Surrogate-model predictions

Calculations on tetragonal PbTiO₃(210) with a cubic SrTl(110) overlayer with ML-estimated r²SCAN+rVV10 (remark: this method failed a lab check: work of separation) yield a work of separation of 1.67 J/m².
Calculations on tetragonal FePt(100) with a cubic V(111) overlayer with ML-estimated r²SCAN+rVV10 yield a work of separation of 6.11 J/m².
With ML-estimated r²SCAN+rVV10, we obtain for monoclinic LaTaO₄(001) with a cubic HoTl(100) overlayer (remark: this method failed a lab check: work of separation) a work of separation of 1.81 J/m².
With ML-estimated r²SCAN+rVV10, we obtain for C2/m Ni3Sn4(001) on Pm-3m FeRh(110) a work of separation of 3.02 J/m².
Calculations on Fm-3m Ag(111) on Pnma Cr3C(001) with ML-estimated r²SCAN+rVV10 yield a work of separation of 3.15 J/m².
With ML-estimated r²SCAN+rVV10, we obtain for C2/m Sb2AsS2(20-1) on Pnma La2TiO5(100) a work of separation of 0.81 J/m².
With ML-estimated r²SCAN+rVV10, we obtain for P63/mmc Os(0001) on I4/mmm Na2HgO2(001) (remark: this method failed a lab check: work of separation) a work of separation of 0.75 J/m².
Calculations on Pm-3m RuAl(110) on Fm-3m NdSe(100) with ML-estimated r²SCAN+rVV10 yield a work of separation of 2.37 J/m².
With ML-estimated r²SCAN+rVV10, we obtain for Mo(110) on B-ended MgB2(10−14) (aluminium diboride structure) (remark: this method has passed no lab check, and failed one on pairs that react) a work of separation of 3.44 J/m².
Calculations on Pm-3m ThRh3(110) on Pm-3m ZrRu(100) with ML-estimated r²SCAN+rVV10 yield a work of separation of 5.22 J/m².
Calculations on Fe(110)/rock salt-structured ZrC(110) with ML-estimated r²SCAN+rVV10 (remark: this method has passed no lab check, and failed one on pairs that react) yield a work of separation of 4.54 J/m².
Calculations on R-3m KYS2(0001) on R-3m NaErS2(0001) with ML-estimated r²SCAN+rVV10 yield a work of separation of 1.38 J/m².
Calculations on cubic Ta(110) with a hexagonal YGa₂(0001) overlayer with ML-estimated r²SCAN+rVV10 yield a work of separation of 3.4 J/m².
With ML-estimated r²SCAN+rVV10, we obtain for orthorhombic FeSe₂(010) with an orthorhombic CrB(010) overlayer (remark: this method failed a lab check: work of separation) a work of separation of 2.39 J/m².
With ML-estimated r²SCAN+rVV10, we obtain for Al₃Sc(111)/calcite-structured CaCO₃(101̄4) (remark: this method failed a lab check: a work of adhesion's change between two substrates) a work of separation of 0.71 J/m².
Calculations on hexagonal CaIn₂P₂(101̄2) with a tetragonal LaCuOSe(101) overlayer with ML-estimated r²SCAN+rVV10 yield a work of separation of 1.45 J/m².
Calculations on trigonal Ag₂BaS₂(101̄1) with an orthorhombic Ni₃B(001) overlayer with ML-estimated r²SCAN+rVV10 (remark: this method failed a lab check: work of separation) yield a work of separation of 1.95 J/m².
Calculations on cubic ZnTe(110) with an orthorhombic ThSe₂(101) overlayer with ML-estimated r²SCAN+rVV10 yield a work of separation of 0.45 J/m².
Calculations on cubic V₃Sb(110) with a tetragonal Y₂BiO₂(101) overlayer with ML-estimated r²SCAN+rVV10 yield a work of separation of 2.86 J/m².
With ML-estimated r²SCAN+rVV10, we obtain for Im-3m V(100) on C2/m TiO(201) a work of separation of 3.58 J/m².
Calculations on Pm-3m Mg3NF3(100) on P63/mmc MoTe2(0001) with ML-estimated r²SCAN+rVV10 yield a work of separation of 0.4 J/m².
Calculations on monoclinic MoO₂(010) with a trigonal Co₂AlSi₂(011̄1) overlayer with ML-estimated r²SCAN+rVV10 yield a work of separation of 1.69 J/m².
With ML-estimated r²SCAN+rVV10, we obtain for cubic Rb₂SnCl₆(100) with a monoclinic NbSb₂(201̄) overlayer (remark: this method failed a lab check: work of separation) a work of separation of 0.22 J/m².
Calculations on cubic CoSi₂(110) with an orthorhombic YGe(001) overlayer with ML-estimated r²SCAN+rVV10 yield a work of separation of 2.42 J/m².